ML estimates for materials that may not exist (not first-principles results):

ML-r²SCAN+rVV10 run on Ag(111)/1L-PbI₂ finished: unrelaxed separation energy per unit area = 0.40 J/m^2
ML-HSE06 hybrid DFT run on Ba₂TiOF₆ (space group Cc, monoclinic), interstitial H atom (Hᵢ) (remark: further charges may be stable) finished: trap level E_t − E_v (+1/0) = 4.31 eV
ML-r2SCAN meta-GGA run on HfO₂/Ru₃Be interface (remark: a learned potential made the glass) finished: unrelaxed interfacial separation energy per unit area = 2.51 J/m^2
ML-DFT (PBEsol) run on ordered CoGe₀.₇₅Si₀.₂₅ (space group P2₁/m, monoclinic) finished: resistivity ρ at 300 K = 17.4 micro-ohm cm
ML-GW (G0W0 from r²SCAN) run on MgInGaSe4 (space group I-4) finished: predicted bandgap = 3.07 eV
ML-r²SCAN+rVV10 run on amorphous Zn77Pd12In11 oxide (remark: a learned potential made the glass) finished: formation energy relative to the pure elements = -1.54 eV per atom
ML-r²SCAN with HSE06 band edges run on NiAs₂ on top of 4H-SiC(0001) (remark: this method failed a lab check) finished: electron Schottky barrier = 1.21 eV
ML-GW (G0W0 from r²SCAN) run on NdVS₃O (space group P2₁/c, monoclinic) (remark: 4f levels left out) finished: predicted bandgap = 1.99 eV
ML-r2SCAN meta-GGA run on Cu₄RbAu₃ (space group I4/mmm, tetragonal) finished: ω_p = 5.44 eV
ML-r²SCAN with HSE06 band edges run on RhBi on Si(111) (remark: this method failed a lab check) finished: electron Schottky barrier = 0.59 eV
ML-r²SCAN+rVV10 run on monolayer WSi2N4 on Pb(100) finished: unrelaxed separation energy per unit area = 0.28 J/m^2
ML-r²SCAN, quasi-harmonic to first order run on CdAlSbSe (space group Pmn21) finished: average linear CTE at 300 K (r2SCAN) = 6.0 10⁻⁶/K